Predictions of a model fitted to DFT for materials that may not exist (not calculations)

[ML-r2SCAN+rVV10] non-crystalline Si24.7Al7.2B6.1O47.1N14.9 (remark: a learned potential made the glass): ΔE_form = -2.41 eV per atom